Machine-learning estimates for known or invented materials (not calculations)

When the GaSb0.6875As0.3125–Al0.3125In0.6875P heterointerface, coherently strained to (001)-oriented GaAs is calculated with ML-HSE06 + SOC (remark: this method failed a lab check), the ΔE_c (In0.6875Al0.3125P relative to GaAs0.3125Sb0.6875) is 0.08 eV. When Sc5Sn3 on ZnTe(110) is calculated with ML-DFT-r2SCAN, the interface energy is -0.34 J/m². When the Pm-3m ScF3 (100)/Ia-3 Sc2O3 (110) heterojunction is calculated with ML-r²SCAN+rVV10 with HSE06 band edges, the ΔE_v (ScF3 relative to Sc2O3) is -2.72 eV. When amorphous As9Sn91 is calculated with ML-r²SCAN+rVV10 (remark: a learned potential made the glass), the formation energy is 0.12 eV/atom.